Machine-learning estimates, not calculations

Task: estimate the surrogate r2SCAN result for mobile interstitial Te carrying total charge +2 in litharge-type SnO.
Answer: kinetic barrier to long-range diffusion 0.85 eV

Task: estimate the ML-estimated HSE06 result for a hydrogen interstitial beside a chromium interstitial in ferroelectric orthorhombic HfO2.
Answer: binding energy of the +1 complex 0.28 eV

Task: estimate the ML-predicted HSE06 result for the complex formed by Zr incorporated on the Sc sublattice and a vanadium interstitial defect in cubic Sc2O3.
Answer: complex binding energy ((Zr_Sc-vanadium_i)′′ formed from Zr_Sc′ + vanadium_i′, > 0 is attractive) 0.64 eV

Q: What does estimated HSE06 give for Si on Ga's site next to interstitial C in wurtzite GaN (remark: shallow levels aren't counted)?
A: The transition level above valence band (+2/+1) is 1.18 eV.